Values estimated by a neural network for known or invented materials.

[ML-r²SCAN+rVV10 and r²SCAN] WCs2O4 (Pnma, No. 62): hole Fröhlich parameter α_h = 16.5